At the ML-r2SCAN+rVV10 with HSE06 band edges level, a substitutional In impurity at the Cd site in CdTe (space group P6422, hexagonal) (remark: further charges may be stable) shows a charge-state transition level (1+/0) referenced to the VBM of 0.9 eV.
At the ML-r2SCAN+rVV10 with HSE06 band edges level, a substitutional Br impurity at the Se site in RbAgSe4 (space group P212121, orthorhombic) (remark: further charges may be stable) shows a charge-state transition level (1+/0) referenced to the VBM of 0.6 eV.
According to ML-HSE06, Se on P's site in Mg3Fe2P3H2O14 (space group P21) (remark: further charges may be stable) has a charge-state transition level (1+/0) referenced to the VBM of 2.8 eV.
According to ML-r2SCAN with HSE06 band edges, a substitutional Ti impurity at the Al site in Sc2IrAl (space group F-43m, cubic) (remark: further charges may be stable) has a charge-state transition level (1+/0) referenced to the VBM of 0.6 eV.
According to ML-r2SCAN+rVV10 with HSE06 band edges, F on Te's site in GeTe2 (space group Fdd2) (remark: further charges may be stable) has a charge-state transition level (1+/0) referenced to the VBM of 0.6 eV.
At the ML-HSE06 level, a substitutional F impurity at the O site in ZnGa2O4 (space group Imma, orthorhombic) (remark: further charges may be stable) shows a charge-state transition level (1+/0) referenced to the VBM of 3.4 eV.
At the ML-DD-RSH-CAM level, a substitutional In impurity at the Cd site in ordered Mg0.25Cd0.75O (space group P-43m, cubic) (remark: further charges may be stable) shows a charge-state transition level (1+/0) referenced to the VBM of 2.8 eV.
According to ML-r2SCAN with HSE06 band edges, a substitutional Fe impurity at the Zn site in ZnAl2S4 (space group Fd-3m, cubic) (remark: further charges may be stable) has a charge-state transition level (1+/0) referenced to the VBM of 1.1 eV.